These calculated values have been blurred a little, so none is exact.

Evaluating the conduction offset (film less substrate) for P3_121 Te(10-10) grown on P6_3/mmc MoSe2(0001) with approximate r2SCAN+rVV10 with HSE06 band edges gives about -0.26 eV.
Approximate HSE06 puts the segregation energy (from the interior of GaN) for Cl as an interstitial at the interface of Al0.25Ga0.75N on GaN(0001) (2.85×10¹⁴ per cm²) (remark: a nearly equal site gives another shift) at about -0.2 eV.
The conduction offset (film less substrate) for Pmc2_1 AlInN2(110) [wurtzite (10-10)] grown on I4/m Ga2Te5(100), according to approximate r2SCAN+rVV10 with HSE06 band edges, is about -0.6 eV.
Modelling a defect pair of Hf incorporated on the Ga sublattice and N incorporated on the O sublattice in monoclinic gallium oxide with approximate r²SCAN, one finds that the lowest energy found relative to the nearest pair (charge 0, 3.64 Å apart) is about 0.09 eV.
For the hole barrier from the first layer into the second for the AlxGa1−xAs (x = 0.625)/AlAs1−xPx (x = 0.125) heterojunction, strained to GaAs (110), the approximate HSE06 + spin-orbit coupling value is 0.45 eV.
